Estimates, from a fitted model

# ML-estimated highest zone-center phonon frequency [cm⁻¹]; ML-estimated mean atomic volume [Å³]
C0.9Al0.1O0.94, 2300, 15.52
Cs4P2Hg, 340, 42.3
CaZn(MoO4)2, 920, 13.48
Li2Zn2CrCl6, 420, 21.3
Hf3S4, 350, 19.12
K0.75NaAg0.25C2N2, 2000, 18.83
P2S5, 630, 25.2
CsMg6P7O24, 1200, 12.35
CsAuGe2, 300, 33.3
CuS2Cl, 430, 21.4
ZnS2H2, 2500, 17.25
YbSi4Rh, 440, 16.29
In0.1Ga0.9As, 270, 23.1
Al0.89B1.5Sn0.5, 800, 12.21